crystal & symmetry & method & imaginary part of the dielectric constant due to interband transitions at 1.5 eV \\
\hline
WPdP2 & P63/mmc & ML-DFT-r2SCAN & 19.4 \\